# Neural-network predictions for possibly hypothetical materials (not simulated directly)

[ML-DD-RSH-CAM] monoclinic SrHfSiO5 (#15), vacancy on the O sublattice (remark: further charges may be stable): (+/0) defect level above the top of the valence band = 6.3 eV
[ML-HSE06] Ba3SrO4 (Cmmm), V on O's site (remark: further charges may be stable): (+/0) defect level above the top of the valence band = 2.7 eV
[ML-HSE06] trigonal Sr2CaO3 (#164), Se replacing O (remark: further charges may be stable): (+/0) defect level above the top of the valence band = 0.7 eV
[ML-r2SCAN with HSE06 band edges] orthorhombic LaRhO3 (lanthanum rhodium oxide) (#62), F replacing O (remark: further charges may be stable): (+/0) defect level above the top of the valence band = 1.6 eV
[ML-DD-RSH-CAM] RhSbS3 (Pnma), interstitial H (remark: further charges may be stable): (+/0) defect level above the top of the valence band = 1.1 eV
[ML-r2SCAN with HSE06 band edges] tetragonal Sr5Ta4O15 (#82), W replacing Ta (remark: further charges may be stable): (+/0) defect level above the top of the valence band = 3.8 eV
[ML-r2SCAN with HSE06 band edges] BeSiAsP (I212121), Se on As's site (remark: further charges may be stable): (+/0) defect level above the top of the valence band = 1.5 eV
[ML-r2SCAN with HSE06 band edges] trigonal Sm2Te3O12 (#164), interstitial O (remark: further charges may be stable; 4f levels left out): (+/0) defect level above the top of the valence band = 1.9 eV
[ML-r2SCAN with HSE06 band edges] monoclinic NaErO2 (#15), Cr replacing Er (remark: further charges may be stable; 4f levels left out): (+/0) defect level above the top of the valence band = 1.7 eV
[ML-HSE06] orthorhombic GaTaO4 (gallium orthotantalate) (#18), interstitial O (remark: further charges may be stable): (+/0) defect level above the top of the valence band = 1.3 eV
[ML-r2SCAN with HSE06 band edges] cubic Pb2Tb2O7 (#227), interstitial Tb (remark: further charges may be stable; 4f levels left out): (+/0) defect level above the top of the valence band = 2.3 eV
[ML-r2SCAN with HSE06 band edges] Nd4Zr3TiO14 (R-3m), O vacancy (remark: further charges may be stable; 4f levels left out): (+/0) defect level above the top of the valence band = 4.0 eV